Machine-learning estimates, not calculations

{"formula": "P63/mmc Tl(0001) with a Fm-3m YH2(111) overlayer", "xc": "ML-estimated r2SCAN+rVV10", "interface separation energy [J/m²]": 1.07}
{"formula": "P63/mmc SrAgP(10-14) with an Im-3m Ta(110) overlayer", "xc": "ML-estimated r2SCAN+rVV10", "remark": "this method failed a lab check: work of separation", "interface separation energy [J/m²]": 2.31}
{"formula": "P21/c Pd7Se2(001) with a Fd-3m LaRh2(100) overlayer", "xc": "ML-estimated r2SCAN+rVV10", "interface separation energy [J/m²]": 3.63}
{"formula": "Pnma Ir3Si4(100) with a R32 Ni3S2(10-11) overlayer", "xc": "ML-estimated r2SCAN+rVV10", "interface separation energy [J/m²]": 2.05}
{"formula": "Pm-3m PbTiO3(110) with a Pm-3m AuZn(111) overlayer", "xc": "ML-estimated r2SCAN+rVV10", "remark": "this method failed a lab check: work of separation", "interface separation energy [J/m²]": 1.16}
{"formula": "Fm-3m SrTe(100) with a P42/mnm MoO2(001) overlayer", "xc": "ML-estimated r2SCAN+rVV10", "remark": "this method failed a lab check: work of separation", "interface separation energy [J/m²]": 1.23}
{"formula": "Cmcm YGe(010) with a Pnma CoB(110) overlayer", "xc": "ML-estimated r2SCAN+rVV10", "interface separation energy [J/m²]": 3.28}
{"formula": "Im-3m Ta(110) on Fm-3m Ir2P(110)", "xc": "ML-estimated r2SCAN+rVV10", "interface separation energy [J/m²]": 5.25}
{"formula": "Fd-3m SrPd2(100) on Fm-3m Na2S(111)", "xc": "ML-estimated r2SCAN+rVV10", "remark": "this method failed a lab check: work of separation", "interface separation energy [J/m²]": 0.85}
{"formula": "Fm-3m Co2MnSn(111) with a Pnma PtSi(101) overlayer", "xc": "ML-estimated r2SCAN+rVV10", "interface separation energy [J/m²]": 3.8}
{"formula": "I41/amd Sn(110) on Pmna PdP2O6(010)", "xc": "ML-estimated r2SCAN+rVV10", "remark": "this method failed a lab check: work of separation", "interface separation energy [J/m²]": 0.68}
{"formula": "Fm-3m YSb(100) with a Fm-3m Au(100) overlayer", "xc": "ML-estimated r2SCAN+rVV10", "interface separation energy [J/m²]": 1.75}
{"formula": "Im-3m Mo(110) with a Fd-3m LaRh2(110) overlayer", "xc": "ML-estimated r2SCAN+rVV10", "interface separation energy [J/m²]": 4.19}
{"formula": "Pm-3m TmAu(111) on P-3m1 SrMg2As2(10-11)", "xc": "ML-estimated r2SCAN+rVV10", "remark": "this method failed a lab check: work of separation", "interface separation energy [J/m²]": 1.42}
{"formula": "rhombohedral perovskite-structured LaAlO3(10−14) covered by Rh(001)", "xc": "ML-estimated r2SCAN+rVV10", "remark": "this method failed a lab check: a work of adhesion's change between two substrates", "work of interfacial separation per unit area [J/m²]": 1.71}
{"formula": "F-43m BeTe(110) with a Pnnm CrB4(100) overlayer", "xc": "ML-estimated r2SCAN+rVV10", "remark": "this method failed a lab check: work of separation", "interface separation energy [J/m²]": 1.89}